Predictions of a model fitted to DFT for possibly hypothetical materials (not simulated directly):

| Compound | Symmetry | Theory | Electronic dielectric permittivity ε$_{el}$ (r2SCAN meta-GGA) |
|---|---|---|---|
| Sr$_6$SiGeO$_2$ | P2 | ML-DFT-r2SCAN | 10.9 |